{"formula": "ZrVPt₂Sn₂", "sg": "No. 31", "xc": "ML-HSE06 hybrid DFT", "estimated band gap [eV]": 0.56}
{"formula": "Tl8In3O8", "sg": "C2/m", "xc": "ML-HSE06 hybrid DFT", "estimated band gap [eV]": 0.00}
{"formula": "AgSbTe", "sg": "No. 62", "xc": "ML-HSE06 hybrid DFT", "estimated band gap [eV]": 0.16}
{"formula": "Na₂HgSnSe₄", "sg": "No. 121", "xc": "ML-HSE06 hybrid DFT", "estimated band gap [eV]": 1.70}
{"formula": "BeCr₆Ag₆Sn₃S₁₉", "sg": "No. 149", "xc": "ML-DD-r²SCANH with spin-orbit coupling", "estimated band gap [eV]": 1.54}
{"formula": "BaMnS₂", "sg": "No. 14", "xc": "ML-HSE06+D3", "estimated band gap [eV]": 3.10}
{"formula": "SrTe3Se8", "sg": "P42/m", "xc": "ML-DD-RSH-CAM with spin-orbit coupling", "estimated band gap [eV]": 1.27}
{"formula": "Na2MnRh2S6", "sg": "C2/m", "xc": "ML-HSE06 hybrid DFT", "estimated band gap [eV]": 1.48}